Output of a DFT surrogate for real and hypothetical materials

We ran ML-r2SCAN+rVV10 on the Ga–In antisite pair in Ga3InSe4 (P3m1, #156) (charge: 0) and found that its ΔE for site exchange of a nearby atom pair is 0.14 eV.

When Fe and Mo on each other's sites in MoFe2P4 (Immm) (charge: 0) is calculated with ML-r2SCAN meta-GGA, the ΔE for site exchange of a nearby atom pair is 1.76 eV.

When the Ir–Pt antisite pair in GaIrPtSc (F-43m, #216) (charge: 0) is calculated with ML-r2SCAN meta-GGA, the ΔE for site exchange of a nearby atom pair is -0.13 eV.

We ran ML-r2SCAN meta-GGA on the Ru–Si antisite pair in CaRuSi (P4/nmm, #129) (charge: 0) and found that its ΔE for site exchange of a nearby atom pair is 3.66 eV.

When Ge and Ag on each other's sites in Ag3Ge2 (P-6m2) (charge: 0) is calculated with ML-r2SCAN meta-GGA, the ΔE for site exchange of a nearby atom pair is 0.46 eV.

We ran ML-r2SCAN meta-GGA on the Co–Zn antisite pair in CoZn3 (I4_1/acd, #142) (charge: 0) and found that its ΔE for site exchange of a nearby atom pair is 0.13 eV.

When the P–Rh antisite pair in P6Rh7Sc4 (Im-3m, #229) (charge: 0) is calculated with ML-r2SCAN meta-GGA, the ΔE for site exchange of a nearby atom pair is 2.53 eV.

When the Zr–Co antisite pair in C2Co9Si6Y2Zr9 (P4/nmm, #129) (charge: 0) is calculated with ML-r2SCAN meta-GGA, the ΔE for site exchange of a nearby atom pair is 2.45 eV.

We ran ML-r2SCAN meta-GGA on the Al–In antisite pair in AlAs4In3 (P-43m, #215) (charge: 0) and found that its ΔE for site exchange of a nearby atom pair is -0.07 eV.

When the Ni–Ge antisite pair in Ge3NiTh (P2/m, #10) (charge: 0) is calculated with ML-r2SCAN meta-GGA, the ΔE for site exchange of a nearby atom pair is 1.36 eV.

When the Al–Nd antisite pair in Al3N4Nd (Cm, #8) (charge: 0) is calculated with ML-r2SCAN meta-GGA, the ΔE for site exchange of a nearby atom pair is -1.09 eV.

When the Al–K antisite pair in Al2K8O7 (P2_1/c, #14) (charge: 0) is calculated with ML-r2SCAN meta-GGA, the ΔE for site exchange of a nearby atom pair is 3.18 eV.

When the Be–Si antisite pair in BeO3Si (Cc, #9) (charge: 0) is calculated with ML-r2SCAN meta-GGA, the ΔE for site exchange of a nearby atom pair is 1.75 eV.

We ran ML-r2SCAN meta-GGA on the La–W antisite pair in La2O6W (Aea2, #41) (charge: 0) and found that its ΔE for site exchange of a nearby atom pair is 3.21 eV.

We ran ML-r2SCAN+rVV10 on the Ta–S antisite pair in Mo7S2Ta10 (I4/mmm, #139) (charge: 0) and found that its ΔE for site exchange of a nearby atom pair is 1.54 eV.

We ran ML-r2SCAN meta-GGA on the K–Cd antisite pair in CdK2O6Te2 (R-3m, #166) (charge: 0) and found that its ΔE for site exchange of a nearby atom pair is 1.47 eV.

When As and Co on each other's sites in Ba2CoAs2 (Ibam) (charge: 0) is calculated with ML-r2SCAN meta-GGA, the ΔE for site exchange of a nearby atom pair is 3.13 eV.

We ran ML-r2SCAN meta-GGA on the In–Pd antisite pair in In3Pd8 (C2/m, #12) (charge: 0) and found that its ΔE for site exchange of a nearby atom pair is 0.76 eV.

When the Ru–Ni antisite pair in NiRuS5 (Cmcm, #63) (charge: 0) is calculated with ML-r2SCAN+rVV10, the ΔE for site exchange of a nearby atom pair is 0.74 eV.

When Cr and Sn on each other's sites in SnCr2Se4 (Fd-3m) (charge: 0) is calculated with ML-r2SCAN meta-GGA, the ΔE for site exchange of a nearby atom pair is 1.51 eV.

We ran ML-r2SCAN meta-GGA on the La–Nb antisite pair in LaNb3O9 (P2_1/m, #11) (charge: 0) and found that its ΔE for site exchange of a nearby atom pair is 3.65 eV.

When the Te–Zn antisite pair in SeTeZn2 (P6_3/mmc, #194) (charge: 0) is calculated with ML-r2SCAN+rVV10, the ΔE for site exchange of a nearby atom pair is 4.31 eV.

We ran ML-r2SCAN meta-GGA on Zr and As on each other's sites in HfZr2As2 (P4/mbm) (charge: 0) and found that its ΔE for site exchange of a nearby atom pair is 4.28 eV.

When the Si–Sr antisite pair in Ba2OSiSr (P4/mmm, #123) (charge: 0) is calculated with ML-r2SCAN+U, the ΔE for site exchange of a nearby atom pair is 5.16 eV.